Predictions of a model fitted to DFT for possibly hypothetical materials

formula  method  remark  result
amorphous Ti0.6Tm0.4N1.2 on GaN  ML-r2SCAN with hybrid band edges  a learned potential made the glass; this method failed a lab check; 4f levels left out  conduction band discontinuity ΔEc (positive if higher in Ti0.6Tm0.4N1.2) 0.01 eV
amorphous Al0.6Ge0.4O1.7/GaSb gate stack  ML-r2SCAN with hybrid band edges  a learned potential made the glass; this method failed a lab check  conduction band discontinuity ΔEc (positive if higher in Al0.6Ge0.4O1.7) 1.57 eV
amorphous Be0.9Ti0.1N1.1/Si gate stack  ML-r2SCAN with hybrid band edges  a learned potential made the glass; this method failed a lab check  conduction band discontinuity ΔEc (positive if higher in Be0.9Ti0.1N1.1) 0.95 eV
amorphous Tb0.7Sn0.3O1.65/GaN gate stack  ML-r2SCAN with hybrid band edges  a learned potential made the glass; this method failed a lab check; 4f levels left out  conduction band discontinuity ΔEc (positive if higher in Tb0.7Sn0.3O1.65) 0.32 eV
amorphous Y0.5Zr0.5O1.5N0.17 on Ga2AsP  ML-r2SCAN with hybrid band edges  a learned potential made the glass; this method failed a lab check  conduction band discontinuity ΔEc (positive if higher in Y0.5Zr0.5O1.5N0.17) 1.20 eV
amorphous Al0.8Nd0.2O1.5/GaN gate stack  ML-r2SCAN with hybrid band edges  a learned potential made the glass; this method failed a lab check; 4f levels left out  conduction band discontinuity ΔEc (positive if higher in Al0.8Nd0.2O1.5) 2.33 eV
amorphous Ca0.9Ti0.1O1.1/GaAs gate stack  ML-r2SCAN with hybrid band edges  a learned potential made the glass; this method failed a lab check  conduction band discontinuity ΔEc (positive if higher in Ca0.9Ti0.1O1.1) 1.59 eV
amorphous In0.9Nb0.1O1.6 on GaN  ML-r2SCAN with hybrid band edges  a learned potential made the glass; this method failed a lab check  conduction band discontinuity ΔEc (positive if higher in In0.9Nb0.1O1.6) -1.25 eV